Cu5Si2S (space group P-1, #2) was studied in ML-DFT (r2SCAN), where its formation energy per atom equals -0.07 eV per atom.
Within ML-r²SCAN+rVV10, CuAlSe2(101) grown on CuInS2(110) (remark: this method failed a lab check) is found to have an interfacial work of separation of 0.85 J m-2.
Within ML-r²SCAN+rVV10, Sn3NiCa3 (space group C2/m, #12) is found to have an estimated VBM–CBM gap of 0.00 eV.
FeTbC (space group P4_2/mmc, #131) was studied in ML-DFT (r2SCAN), where its formation energy per atom equals -0.28 eV per atom.
Within ML-hybrid DFT (HSE06), a nickel dopant on a gallium site in ordered Ga0.75Al0.25N (space group Pm, #6) (remark: further charges may be stable) is found to have a (+/0) donor level above the valence band of 0.15 eV.
the BaSnO3–KTaO3 heterointerface, coherently strained to (001)-oriented Ba0.5Ca0.5Zr0.25Hf0.75O3 was studied in an ML model of a dielectric-dependent hybrid + spin-orbit coupling (remark: this method failed a lab check), where its valence band offset (BaSnO3 relative to KTaO3) equals -0.45 eV.
Within ML-r²SCAN+rVV10 with HSE06 band edges, the Sn(101)/1L-BiOBr junction (remark: this method failed a lab check) is found to have a φBn of -0.35 eV.
Within ML-r²SCAN with HSE06's shift, amorphous silicon boron oxynitride (B/(Si+B) = 0.43, N/(N+O) = 0.42) (remark: a learned potential made the glass; this method failed a lab check) is found to have an estimated optical gap E_opt from Tauc extrapolation of 5.19 eV.
Within ML-r²SCAN+rVV10, the TaSe2/1L-SnS junction is found to have an ideal work of separation (unrelaxed) of 0.38 J m-2.
C8H8O3S (space group P2_1/c, #14) was studied in ML-r²SCAN+rVV10, where its effective mass of holes equals 6.7 m0.
Within ML-DFT (r2SCAN), VKRbCl6 (space group Cm, #8) is found to have an electron band mass of 5.3 m0.
Within ML-r²SCAN+rVV10, amorphous silicon calcium oxynitride (Ca/(Si+Ca) = 0.05, N/(N+O) = 0.26) (remark: a learned potential made the glass) is found to have a modulus of elasticity of 106 GPa.
An oxygen dopant on a nitrogen site in InYN2 (space group R-3m, #166) (at the defect's most favorable μ limit) was studied in ML-r²SCAN with HSE06 band edges (remark: further charges may be stable), where its formation energy ΔEf with the Fermi level at the center of the bandgap equals 0.41 eV.
Within ML-HSE06 + spin-orbit coupling, the GaAs–Al0.875Ga0.125Sb heterointerface, coherently strained to (001)-oriented AlAs0.25Sb0.75 (remark: this method failed a lab check) is found to have a valence band offset (GaAs relative to Al0.875Ga0.125Sb) of -0.03 eV.
AlCl9O14F8 (space group P2_12_12_1, #19) was studied in ML-r²SCAN+rVV10 (remark: without LO-TO splitting), where its ω_max(Γ) equals 1197 cm⁻¹.
KH7C5Br2O7 (space group Cm, #8) was studied in ML-r²SCAN and r²SCAN+rVV10, where its ε∞ equals 2.75.
Ti5Si2Ni5Ge3 (space group P-1, #2) was studied in ML-DFT (r2SCAN), where its bulk modulus B equals 174 GPa.
Within ML-HSEsol, Sn2Na2Se3 (space group Cc, #9) is found to have a static dielectric constant κ of 16.6.
amorphous Ge0.17Te0.53Se0.3 was studied in ML-r²SCAN+rVV10 (remark: a learned potential made the glass), where its formation energy relative to the pure elements equals 0.00 eV per atom.
the Cu(110)/1L-PtS2 junction was studied in ML-r²SCAN+rVV10 with HSE06 band edges (remark: this method failed a lab check), where its φBn equals 0.99 eV.
InThBaP3 (space group Cmcm, #63) was studied in ML-r²SCAN+rVV10, where its isotopically pure average lattice thermal conductivity at 300 K (r2SCAN, BTE) equals 3.16 W m⁻¹ K⁻¹.
Within ML-r²SCAN+rVV10, a Ce(001)/LaPO4(010) (monazite type) stack (remark: this method failed a lab check) is found to have an interfacial work of separation of 0.92 J m-2.
Within ML-r²SCAN+rVV10, amorphous Hf82Al12Zr6 oxide (remark: a learned potential made the glass) is found to have a formation energy relative to the pure elements of -3.68 eV per atom.
Within ML-r²SCAN+rVV10, the MoSi2(110)/1L-GaS junction is found to have an ideal work of separation (unrelaxed) of 0.58 J m-2.